Approximate values: calculated results with some random noise added.

Checked the approximate HSE06 binding energy (positive if they attract) (Cl_C(+2) + Ti_Si(0) → Cl_C–Ti_Si(+2)) for a pair made of a substitutional Cl impurity at the C site and a substitutional Ti impurity at the Si site in 4H-silicon carbide (P6$_3$mc) and got 1.71 eV.
Result for Sb substituting for Ge in plane 3 (site 4, 2 Ge and 2 Si neighbors) at the a-Ti$_{0.50}$(Si,Ge)0.50/Si$_{0.5}$Ge$_{0.5}$ interface, sample 3, approximate r2SCAN (VASP, relaxed) level, shift of the electron barrier: -0.34 eV.
Approximate dielectric-dependent hybrid + spin-orbit coupling hole barrier from the first layer into the second for the sodium tantalate/lead metagermanate heterojunction on LaAlO$_3$(001): -1.36 eV.
In approximate r2SCAN, the upper bound on the migration barrier (in all three dimensions) associated with Au diffusing interstitially in ordered ferroelectric HZO (1- charge state) (remark: In r2SCAN a form with the displaced host atom further from the guest, or the host further rearranged, lies up to 0.1 eV below the lowest compact form) is 2.07 eV.
The free energy of segregation to grain boundaries obtained with approximate r2SCAN for Sc in Pt at 500 K is about 0.0 eV.
We report the approximate r2SCAN migration barrier (in all three dimensions) for Ga migration by the vacancy mechanism in CaF2 (Fm-3m, fluorite-type, on Ca's site, paired with a vacancy of Ca, charge -1) as about 1.79 eV.
For a pair made of a substitutional Be impurity at the Ga site and a substitutional Fe impurity at the Ga site in β-gallium oxide (C2/m), we find the approximate HSE06 transition level below conduction band (0/-1) to be 2.87 eV.
For amorphous In0.9Er0.1O1.5 on monolayer WS2 (remark: a learned potential made the glass; this method failed its lab check; 4f levels left out), the hole barrier at the approximate r2SCAN with hybrid band edges level of theory is about 1.22 eV.
The approximate r2SCAN prediction for the unrelaxed work of separation of crystalline WYC2 on amorphous Al2O3 (remark: a learned potential made the glass) is 2.89 J/m².
